Learned estimates of DFT results.

ML-r²SCAN run on Mo, dilute Ag dopant finished: dissolution energy from the elemental solute = 1.98 eV
ML-r²SCAN run on Ba12Sm4V6Zn3O36 in No. 215 finished: shear elastic modulus = 49 GPa